Values estimated by a neural network for known or invented materials:

| crystal | space group | theory | remark | highest-frequency Γ mode without LO–TO splitting [cm-1] |
|---|---|---|---|---|
| Ba3SrCd8Te8S4 | R-3m | ML-DFT (r2SCAN) | without LO-TO splitting | 288 |
| BaPdMg$_{3}$ | C222 | ML-DFT (r2SCAN) | without LO-TO splitting | 257 |
| KNbO3 | R-3 | ML-DFT (r2SCAN) | without LO-TO splitting | 769 |
| KHSeO4 | P212121 | ML-DFT (r2SCAN) | without LO-TO splitting | 2908 |
| La$_{4}$W$_{4}$GeO$_{20}$ | I4$_{1}$/a | ML-DFT (r2SCAN) | without LO-TO splitting | 939 |
| TeS | P212121 | ML-r2SCAN+rVV10 | without LO-TO splitting | 349 |
| Ba$_{12}$Ca$_{8}$Al$_{10}$O$_{35}$ | P6$_{3}$/mmc | ML-r2SCAN+U | without LO-TO splitting | 918 |
| MnGe$_{2}$O$_{6}$ | P4$_{2}$/mnm | ML-r2SCAN+U | without LO-TO splitting | 843 |
| LiSr2ReN4 | P21/m | ML-DFT (r2SCAN) | without LO-TO splitting | 965 |
| BaSrCa$_{2}$Fe$_{8}$O$_{16}$ | P2$_{1}$ | ML-PBEsol+U | without LO-TO splitting | 773 |
| Ge$_{2}$MoO$_{6}$ | C2/c | ML-r2SCAN+U | without LO-TO splitting | 946 |
| ZrP$_{2}$Se$_{6}$ | Fdd2 | ML-r2SCAN+rVV10 | without LO-TO splitting | 509 |
| ZrTe$_{2}$O$_{8}$ | C2/m | ML-r2SCAN+rVV10 | without LO-TO splitting | 880 |
| GdYAl$_{4}$Bi$_{2}$O$_{12}$ | P2$_{1}$/m | ML-DFT (r2SCAN) | without LO-TO splitting | 761 |
| ZnZrAs$_{2}$ | I$\bar{4}$2d | ML-DFT (r2SCAN) | without LO-TO splitting | 257 |
| MnWO4 | P-1 | ML-r2SCAN+U | without LO-TO splitting | 915 |
| Ni$_{2}$Si(As$_{2}$O$_{7}$)$_{2}$ | C2/c | ML-r2SCAN+U | without LO-TO splitting | 1028 |
| MoMn$_{2}$ | P6$_{3}$/mmc | ML-DFT (r2SCAN) | without LO-TO splitting | 373 |
| Sc$_{2}$SeO$_{2}$ | C2/c | ML-r2SCAN+U | without LO-TO splitting | 587 |
| Na$_{3}$Sr$_{3}$BAs$_{4}$ | P6$_{3}$mc | ML-r2SCAN+rVV10 | without LO-TO splitting | 726 |
| K$_{5}$NbO$_{5}$ | Pn$\bar{3}$m | ML-DFT (r2SCAN) | without LO-TO splitting | 739 |
| C$_{5}$H$_{5}$N$_{5}$ | P2$_{1}$/c | ML-DFT (r2SCAN) | without LO-TO splitting | 3467 |
| Ca$_{3}$Al$_{2}$W$_{3}$F$_{24}$ | P1 | ML-DFT (r2SCAN) | without LO-TO splitting | 726 |
| Gd$_{3}$Lu$_{3}$Zn$_{2}$Cr$_{2}$ | P2$_{1}$/c | ML-DFT (r2SCAN) | without LO-TO splitting | 211 |
| Ca$_{2}$MgIn$_{3}$Si$_{3}$N$_{9}$ | R3 | ML-DFT (r2SCAN) | without LO-TO splitting | 910 |
| Al$_{2}$TlF$_{9}$ | P$\bar{1}$ | ML-r2SCAN+U | without LO-TO splitting | 703 |
| PuInS2 | R3m | ML-DFT (r2SCAN) | without LO-TO splitting | 260 |
| KH4Ni2PO6 | P21/c | ML-DFT (r2SCAN) | without LO-TO splitting | 3451 |
| Sr2GaMoO6 | P21/c | ML-r2SCAN+U | without LO-TO splitting | 813 |
| CuGaCr4Se8 | F-43m | ML-DFT (r2SCAN) | without LO-TO splitting | 297 |
| CaSi$_{2}$S$_{5}$ | P4$_{2}$/nmc | ML-r2SCAN+rVV10 | without LO-TO splitting | 648 |
| BaMoO$_{3}$(SO$_{3}$) | P2$_{1}$/c | ML-DFT (r2SCAN) | without LO-TO splitting | 1123 |